# Approximate values from a learned model for real and hypothetical materials

Calculations on bcc Li(110) deposited on fluorite ThO2(110) with ML-r²SCAN+rVV10 (remark: this method failed a lab check) yield a work of separation W_sep of 1.30 J/m^2.